Surrogate-model predictions

With surrogate HSE06 hybrid DFT, we obtain for K on Ga's site next to interstitial vanadium (V, which isn't a vacancy) in wurtzite GaN [P63mc] (remark: shallow levels aren't counted) a trap level Et − Ev (-/0) of 3.02 eV.
Calculations on a single La atom replacing Hf next to the Si_O substitutional defect in polar orthorhombic HfO2 with ML-estimated HSE06 (remark: shallow levels aren't counted) yield a +5/+3 charge-state transition energy above the VBM of 2.53 eV.
With surrogate HSE06, we obtain for P on N's site next to P on Si's site in β-Si3N4 (remark: shallow levels aren't counted) a -1/-3 ionization level above the VBM of 4.96 eV.
Calculations on Li on Si's site next to interstitial Na in 3C-SiC with ML-predicted HSE06 (remark: shallow levels aren't counted) yield a thermodynamic 0/-1 level above the valence band of 0.67 eV.
Calculations on Y on the Al sublattice directly beside the Mn_Al substitutional defect in θ-Al2O3 with ML-estimated HSE06 (remark: shallow levels aren't counted) yield a E(0/-1) − E_VBM of 3.31 eV.
Calculations on the nearest-neighbour pair of Li occupying one Hf site and the Ca-on-Zr substitution in HfZrO4 [Pc] (an ordered alloy) with estimated HSE06 (remark: shallow levels aren't counted) yield a transition level for -3/-5 relative to the VBM of 2.17 eV.